Tm5Pt4 [Pnma] by ML-DFT (r2SCAN) => E_f -1.32 eV per atom
amorphous AsS (atomic ratio As:S = 8:92) by ML-hybrid DFT (HSE06) (remark: a learned potential made the glass) => predicted gap without tail states 3.20 eV
SrMgTe₂O₇ [Ama2], at T = 300 K by ML-DFT (r2SCAN) => isotopically pure κ_ph 3.8 W/m·K
Co₃Cr₃O₈ [R3̄m] by ML-hybrid DFT (HSE06) => predicted band gap 2.99 eV
Nb₃Os/ZnS (001) Schottky junction by ML-DFT (r2SCAN) => interface energy E_int 0.67 J/m2
amorphous Sn₂₃.₉In₈.₁Al₃.₂O₆₄.₈ by ML-r²SCAN+rVV10 (remark: a learned potential made the glass) => mass density 6.45 g/cm3
SnSCl₂ [Pna2₁] by ML-hybrid DFT (HSE06) => predicted band gap 3.42 eV
Si₅Al₆ (100) [Immm] by ML-DFT (r2SCAN) => work function Φ 4.47 eV
CsRb₂As (331) [Fm3̄m], from the bulk band edges by ML-hybrid DFT (HSE06) => E_vac − E_VBM 1.97 eV
R-3 La4Ti3O12(10-14) on Pbam PbZrO3(001) by ML-r²SCAN+rVV10 with HSE06 band edges => ΔE_v (La₄Ti₃O₁₂ relative to PbZrO₃) -0.70 eV
Ta2Pd3Se8 [Pbam], Mo on Ta's site by ML-r²SCAN with HSE06 band edges (remark: further charges may be stable) => E(+1/0) - E_VBM 0.80 eV
C14H8CuBr4N4O4 [P-1] by ML-hybrid DFT (HSE06) => optical dielectric constant 3.08
Si3N4 [Fd-3m] by ML-DFT (r2SCAN) (remark: without LO-TO splitting) => top zone-centre optical mode 966 cm^-1
CaAl₂SnN₄ (110) [Pmn2₁] by an ML model of the study of adsorption in HSE06+D4 (starting from r²SCAN+rVV10's structures) => adsorption energy of sulfur from HSE06 with the D4 dispersion correction -0.99 eV
InP₃/GaN (0001) Schottky junction by ML-r²SCAN with HSE06 band edges (remark: this method failed a lab check) => n-type Schottky barrier height 0.63 eV
La₄BiTeSe₂ [P2/m] by ML-r²SCAN+rVV10 => plasma energy 3.16 eV
Cu₃SnO₄ [Cm], (Sn_Cu + Cu_Sn) defect complex, charge: 0 by ML-DFT (r2SCAN) => formation energy of a close antisite pair 1.07 eV
β-Al1.25In0.25Ga0.5O3/β-Al0.75Ga1.25O3 on β-Al1.5Ga0.5O3(−201) by an ML model of a dielectric-dependent hybrid with spin–orbit coupling (remark: this method failed a lab check) => ΔE_v (β-Al₁.₂₅In₀.₂₅Ga₀.₅O₃ relative to β-Al₀.₇₅Ga₁.₂₅O₃) 0.09 eV
ZrMn₂ (0001) [R3̄m] by ML-DFT (r2SCAN) => work function Φ 3.13 eV
GaSi₂VO₈ [Iba2] by ML-r²SCAN+rVV10 => shear modulus μ 35.1 GPa
Y₁₀Ho₂Te₅Ir₂O₈ [P3m1] by ML-DFT (r2SCAN) => plasma energy 1.63 eV
Ga₂P₅ [C2/m] by ML-r²SCAN+rVV10 => conduction-band effective mass 0.41 mₑ
VB/InAs (110) Schottky junction by ML-DFT (r2SCAN) => interface energy E_int 2.07 J/m2
amorphous Ti₂₂.₂Mg₁₆.₇O₆₁.₁ by ML-r²SCAN+rVV10 (remark: a learned potential made the glass) => Young modulus 125 GPa